Machine-learning estimates, not calculations

We ran ML-HSE06 on a single As atom replacing P and substitutional O on the P site side by side in cubic GaP and found that its binding energy (positive if they attract) (Fermi level at the conduction band's bottom) is 0.36 eV.
When a complex of N on the O sublattice and a single Ag atom replacing Ga at nearest-neighbour separation in beta-Ga2O3 [C2/m] is calculated with ML-predicted HSE06, the complex binding energy with E_F at the host's own trapped hole's level is 1.96 eV.
We ran ML-predicted HSE06 on S on Si's site next to W on Si's site in silicon and found that its binding energy (positive if they attract) (Fermi level at the conduction band's bottom) is 1.7 eV.
When an extra Be atom between lattice sites as a nearest neighbour of the As_B substitutional defect in BN [F-43m] is calculated with ML-estimated HSE06 (remark: shallow levels aren't counted), the +4/+2 level relative to the VBM is 1.75 eV.
When Sc at an Al site paired with Y replacing an Al atom in wurtzite AlN [P63mc] is calculated with surrogate HSE06 (remark: shallow levels aren't counted), the energy of the +1/0 transition below the conduction band bottom is 5.43 eV.
When Na on Si's site next to interstitial Na in α-quartz SiO2 is calculated with surrogate HSE06, the binding energy (positive if they attract) (Na_Si(+1) + Na_i(+1) → Na_Si–Na_i(+2)) is 0.29 eV.
When a complex of lithium in place of one hafnium atom and a sodium interstitial in ferroelectric orthorhombic HfO2 is calculated with estimated HSE06, the pair binding energy (Li_Hf(-1) + Na_i(+1) → Li_Hf–Na_i(0)) is 1.2 eV.
When the 1NN complex of substitutional Cu on the Ca site with Al on the Ca sublattice in CaF2 [Fm-3m] is calculated with ML-estimated HSE06, the binding energy with the Fermi level at the conduction band's bottom is 0.18 eV.
We ran surrogate HSE06 on the Ca_W-Fe_W pair in bulk 2H-WSe2 and found that its binding energy (positive if they attract) (Fermi level at mid-gap) is 0.27 eV.
When Au_int [+1] in monoclinic ZrO2 is calculated with ML-predicted HSE06, the migration barrier is 2.29 eV.
We ran ML-r2SCAN on chlorine migration by the vacancy mechanism in Al2O3 [R-3c] (corundum, on O's site, paired with a vacancy of O, charge -1) and found that its migration barrier is 5.27 eV.
We ran ML-HSE06 on the nearest-neighbour configuration of interstitial Mn and La on the Sn sublattice in cassiterite (SnO2) (remark: shallow levels aren't counted) and found that its transition level above valence band (+1/0) is 2.58 eV.
We ran estimated HSE06 on the Na_Hf substitutional defect with one Re atom in place of a host Zr atom as its nearest neighbour in Hf0.5Zr0.5O2 in hafnia's polar orthorhombic form, with Hf and Zr in alternate (001) planes (remark: shallow levels aren't counted) and found that its -5/-6 level, VBM-referenced is 5.5 eV.
We ran surrogate HSE06 on N on C's site next to interstitial Be in 4H-SiC and found that its E_B (neutral) is 0.42 eV.
We ran ML-estimated HSE06 on a complex of an I_O substitution and a missing O atom in tetragonal GeO2 and found that its binding energy (positive if they attract) (I_O(+1) + v_O(0) → I_O–v_O(+1)) is 1.15 eV.
We ran surrogate HSE06 on Li on the Ge site paired with N on the Ge site in germanium and found that its binding energy with pair and constituents neutral is 2.23 eV.
We ran ML-HSE06 on the nearest-neighbour pair of one Al atom in place of a host Si atom and La substituting for Si in β-Si3N4 [P63/m] (remark: shallow levels aren't counted) and found that its location of ε(-1/-2) above the valence band edge is 2.11 eV.
When the Al-on-Si substitution in the first coordination shell of the Mg_Si substitutional defect in HfSiO4 [I41/amd] is calculated with surrogate HSE06 (remark: shallow levels aren't counted), the (+1/0) level measured from the valence band maximum is 0.63 eV.
When mobile interstitial Pt in charge state 0 in rhombohedral YOF is calculated with ML-predicted r2SCAN, the hopping barrier for long-range diffusion is 1.34 eV.
We ran ML-predicted HSE06 on the nearest-neighbour configuration of substitutional F on the S site and Na at an interstitial site in bulk 2H-MoS2 and found that its binding energy with pair and constituents neutral is 0.8 eV.
When Mn in interstitial configuration, q = +1 in BAs [F-43m] (zinc-blende) is calculated with ML-estimated HSE06, the diffusion barrier is 1.34 eV.
When an O atom occupying a N site paired with a Na_i interstitial in Si2N2O [Cmc21] is calculated with ML-estimated HSE06, the binding energy (positive if they attract) (between neutral defects) is 3.32 eV.
When Si on the P sublattice as a nearest neighbour of the Li-on-In substitution in zinc-blende InP is calculated with estimated HSE06 (remark: shallow levels aren't counted), the transition level above valence band (+2/+1) is 0.15 eV.
When the nearest-neighbour pair of Mn at an interstitial site and W on the Ti sublattice in rutile TiO2 is calculated with ML-predicted HSE06 (remark: shallow levels aren't counted), the +5/+4 charge-state transition energy above the VBM is 1.55 eV.